Estimates, from a fitted model

For each compound: ML-estimated Debye temperature [K]; ML-estimated heat conductivity [W/(m K)]; ML-estimated formation enthalpy [eV atom⁻¹]; ML-estimated highest zone-centre phonon frequency [THz]; ML-estimated volume per atom [Å³]
NaIn0.99Ga0.01C = 320, 6.9, 0.26, 20.1, 18.11
YSn3As (Cmmm) = 220, 12.6, -0.56, 5.81, 25.1
Cu$_{9}$Mg$_{2}$Tm = 310, 57, -0.15, 8.84, 14.22
In$_{2}$Sr$_{3}$Ge$_{3}$O$_{12}$ = 450, 3.72, -2.49, 24.7, 13.38
SiTePbS = 160, 0.79, -0.39, 15.5, 26.9
NbIrRhB = 320, 8.8, -0.56, 15.5, 12.69
NbZn$_{2}$Ag$_{3}$O$_{6}$ = 290, 1.60, -1.47, 21.5, 13.31
TaB$_{2}$Ni$_{2}$ = 480, 25.7, -0.52, 22.7, 9.83